ML-DFT-r2SCAN gives orthorhombic PtRhNiCa2 (space group Imm2, no. 44) a Poisson ratio of 0.315.
ML-DFT-r2SCAN predicts that Pd3InGa2 (space group Cmmm) has a Poisson ratio of 0.386.
ML-r²SCAN+rVV10 predicts that PtInTe (space group R-3m) has a Poisson ratio of 0.320.
ML-r²SCAN+rVV10 gives H3PbClF6 (space group P-6m2) a Poisson ratio of 0.334.
ML-DFT-r2SCAN gives CaAg2Si (space group Cmcm) a Poisson ratio of 0.312.
ML-DFT-r2SCAN predicts that Ti5MnC3 (space group C2/m) has a Poisson ratio of 0.236.
ML-r²SCAN+U gives monoclinic Zn2MnF8 (space group P21/c, no. 14) a Poisson ratio of 0.289.
ML-DFT-r2SCAN predicts that orthorhombic RuPd4V2Mn (space group Pmmn, no. 59) has a Poisson ratio of 0.315.
ML-DFT-r2SCAN predicts that Cu4Au (space group I4/m) has a Poisson ratio of 0.371.
ML-DFT-r2SCAN gives monoclinic Ba7Rb7KF22 (space group Cm, no. 8) a Poisson ratio of 0.330.
ML-r²SCAN+U gives CoMgV4O12 (space group P2/c) a Poisson ratio of 0.282.
ML-DFT-r2SCAN predicts that rhombohedral ZnNiFe2 (space group R-3m, no. 166) has a Poisson ratio of 0.323.